Mg6TiO8 (Fm-3m) by ML-r2SCAN → formation energy -3.0 eV atom⁻¹
Li2Pd3In4 (C2/m) by ML-r2SCAN → Drude plasma frequency 5.8 eV
Cs7Ta2Ag4SbTe9O4 (Fddd) by ML-r2SCAN+rVV10 → compression modulus 17 GPa
CoNi(110) surface (Pm-3m) by ML-r2SCAN → DFT-r2SCAN CO adsorption energy -1.8 eV
Pa6O(20-1) surface (C2/m) by ML-r2SCAN → work function Φ 3.5 eV
a-Ge3As3Te92S2 by ML-r2SCAN+D3 (remark: a learned potential made the glass) → formation energy 0.1 eV atom⁻¹
CaMg2HgO4 (P-1) by ML-r2SCAN+U, with HSE06's ε∞ → static relative permittivity 12
K2PtF4 (P4/mmm), K diffusion via vacancies, ion charge: 1, path: the easiest by ML-r2SCAN+rVV10 on a learned potential's paths → migration energy barrier 0.5 eV
Cs2In2Sb2O (I-43m) by ML-r2SCAN+rVV10 → CBM effective mass 0.17 m0
Sr10(AsO4)6S (P-3) by ML-r2SCAN → high-frequency dielectric constant ε∞ 3.1
ordered Al0.5Ga0.5P (P-4m2) by ML-r2SCAN → r2SCAN high-frequency relative permittivity 8
amorphous As51Ge15Se21Te13 by ML-r2SCAN+D3 (remark: a learned potential made the glass) → formation energy 0.0 eV atom⁻¹
VNi3AsO8 (P21/c) by ML-r2SCANh → formation energy -1.7 eV atom⁻¹
film of CuAu(101) on β-silicon nitride-type Si3N4(0001) by ML-r2SCAN+rVV10 (remark: this method failed a lab check) → W_sep 1.4 J/m²
monolayer ZrS3 on ZrSiS by ML-r2SCAN+rVV10 → work of adhesion W_adh for rigid separation 0.3 J/m²
KInSe2(0001) surface (R-3m) by ML-r2SCAN+rVV10 → VBM depth below vacuum 2.1 eV
CsNaAg2O2 (P-3m1) by ML-r2SCAN+rVV10 → effective hole mass 1.8 m0
Al, dilute Sb solute by ML-r2SCAN → impurity solution energy relative to its pure element 1.4 eV
Ti2AgBe2 (P4/mbm) by ML-PBEsol → compression modulus 139 GPa
C12H20Cl2ORuS (P-1) by ML-r2SCAN+rVV10 and HSE06 → high-frequency dielectric constant ε∞ 2.9
ML GaSe in contact with VTe2 by ML-r2SCAN+rVV10 with HSE06 band edges (remark: this method failed a lab check) → n-SBH 1.4 eV
P4/nmm SrHBr(001) on R-3m MgAl2Se4(0001) by ML-r2SCAN+rVV10 (remark: this method failed a lab check) → W_sep 0.2 J/m²
ML arsenene in contact with Ag(110) by ML-r2SCAN+rVV10 → work of adhesion W_adh for rigid separation 0.8 J/m²
C16H10Fe4O12S4 (P-1) by ML-r2SCAN+rVV10 → CBM effective mass 20 m0
a-Ge22Te55S23 by ML-r2SCAN+rVV10 (remark: a learned potential made the glass) → formation energy 0.0 eV atom⁻¹
Au (Fm-3m), dilute Ag solute by ML-r2SCAN → impurity solution energy relative to its pure element -0.2 eV
YGaTe(100) surface (P4/nmm) by ML-r2SCAN+rVV10 → surface formation energy 0.7 J/m²
Ag6Zn6Ga (P6/mmm) by ML-r2SCAN → modulus of rigidity 32 GPa
a-Si20Te40Se35S5 by ML-r2SCAN with HSE06's shift (remark: a learned potential made the glass; this method failed a lab check) → predicted Tauc-plot optical bandgap 1.0 eV
Li2CuAs (P-3m1) by ML-r2SCAN → compression modulus 57 GPa
FeCo4Ni2CuAs4(10-3) surface (Pm) by ML-r2SCAN → surface formation energy 1.2 J/m²
ordered Sr2Ga0.5Al0.5 (P-3) by ML-HSE06 → predicted E_gap 0.0 eV